At the ML-r2SCAN+rVV10 level, the BeAl2O4(101) (olivine type)–TiN(001) interface (remark: this method failed a lab check) shows a reversible work per unit area to separate the interface into two free surfaces of 1.3 J/m^2. At the ML-DFT-LDA level, Hf6CuIn2 (10-10) [P-62m, no. 189] shows a γ_surf of 2.0 J/m^2. According to ML-HSE06 hybrid DFT, the (10-14) surface of LaBO3 [R-3c] (from the bulk band edges) has an E_vac − E_VBM of 7.0 eV. At the ML-r2SCAN+rVV10 level, amorphous Si47In26Se22Te5 (remark: a learned potential made the glass) shows a tensile modulus of 54 GPa. According to ML-r2SCAN meta-GGA, Mg7FeAl8Si8N24 [R3, no. 146] has a predicted band-gap energy of 1.3 eV. At the ML-r2SCAN meta-GGA level, V2Zn3HgO9 [P-1, no. 2] shows an optical dielectric constant calculated with r2SCAN of 4.2. At the ML-r2SCAN meta-GGA level, RaPbV2O8 [Iba2, no. 45] shows a bulk modulus of 61 GPa. According to ML-r2SCAN with HSE06 band edges, the point defect N_{i} in Nb3N5 [Cmcm, no. 63] (remark: further charges may be stable) has an ε(+/0) − Ev of 1.3 eV. According to an ML model of a dielectric-dependent hybrid + spin-orbit coupling, the junction between β-(AlxGa1−x)2O3 (x = 0.375) and β-Al0.5In0.25Ga1.25O3, pseudomorphic on β-Al0.5Ga1.5O3(010) (remark: this method failed a lab check) has a valence-band offset (β-Al0.75Ga1.25O3 minus β-Al0.5In0.25Ga1.25O3) of -0.1 eV. At the ML-r2SCAN meta-GGA level, K2CaCdSb2 [Pmc2_1, no. 26] shows an effective mass of electrons of 0.14 m_e. According to ML-r2SCAN meta-GGA, LiCoNbO4 [P4322] (at 300 K) has a lattice contribution to thermal conductivity in the isotopically pure limit of 5 W/(m·K). According to ML-r2SCAN meta-GGA, Rb5SnF4 [I-4, no. 82] has an effective mass of electrons of 1.3 m_e.